ML-r2SCAN gives Mo1 N1 O3 Rb3 (Pmn2<sub>1</sub>, orthorhombic) a largest clamped film e31f of 0.38 C/m².
ML-r2SCAN gives Bi1 F4 K1 (P4/mmm, tetragonal) a hole mass (in the ab plane) of 2.38 m_e.
ML-r2SCAN+rVV10 gives the interface between Os (0001) and NaTaO<sub>3</sub> (001) a spacing of 1.75 Å.
ML-r2SCAN predicts that LaYCr (P21/m) has a rms Fermi velocity of 2.22 ×10⁵ m/s.
ML-r2SCAN gives Ag3 In8 Y3 (Immm, orthorhombic) a sunlight absorbed by an opaque piece of 37.3 %.
ML-r2SCAN gives Rh5 Ti1 Zr1 (P4/mmm, tetragonal) a unscreened plasma energy of free electrons of 5.34 eV.
ML-r2SCAN predicts that Ga4 La2 Mg1 Zn3 (P-4m2, tetragonal) has an interband ε2 (0.75 eV) of 34.6.
ML-r2SCAN predicts that Zr2RuBi (P4/mmm) has an interband ε2 (1.5 eV) of 29.0.